Surrogate-model predictions

[estimated r²SCAN+rVV10] trirutile MgSb2O6 (001) covered by hexagonal BaNiO3 (11-20): work of separation W_sep = 1.8 J/m^2
[estimated r²SCAN+rVV10] trigonal BaMg2P2 (0001) covered by trigonal MgAl2C2 (0001): work of separation W_sep = 0.9 J/m^2
[estimated r²SCAN+rVV10] C2/m TaAs2(20-1) on P6/mmm ScB2(11-20): work of separation W_sep = 2.4 J/m^2
[estimated r²SCAN+rVV10] trigonal CaMg2N2 (0001) covered by 1T-PtTe2 (0001) (remark: this method failed a lab check: work of separation): work of separation W_sep = 0.6 J/m^2
[estimated r²SCAN+rVV10] tetragonal ZrO2 (100) covered by bcc Cr (111) (remark: this method failed a lab check: work of separation): work of separation W_sep = 2.2 J/m^2
[estimated r²SCAN+rVV10] P-3m1 SrMg2Bi2(0001) on P-3m1 La2O2Se(0001): work of separation W_sep = 0.9 J/m^2
[estimated r²SCAN+rVV10] tetragonal Zr2Ni (110) covered by fcc Th (100): work of separation W_sep = 2.7 J/m^2
[estimated r²SCAN+rVV10] tetragonal Ba2SnO4 (001) covered by tetragonal Ta2B (001) (remark: this method failed a lab check: work of separation): work of separation W_sep = 1 J/m^2
[estimated r²SCAN+rVV10] Pm-3n Mo3Ge(110) on P63/mmc BaAgSb(10-10) (remark: this method failed a lab check: work of separation): work of separation W_sep = 1.8 J/m^2
[estimated r²SCAN+rVV10] F-43m LiAlGe(110) on P42/mnm TiO2(110): work of separation W_sep = 1 J/m^2
[estimated r²SCAN+rVV10] tetragonal Ta2B (101) covered by tetragonal CuAl2 (101): work of separation W_sep = 4.6 J/m^2
[estimated r²SCAN+rVV10] SnO2 (100) covered by Pb (001) (remark: this method failed a lab check: a work of adhesion's change between two substrates): work of separation W_sep = 0.7 J/m^2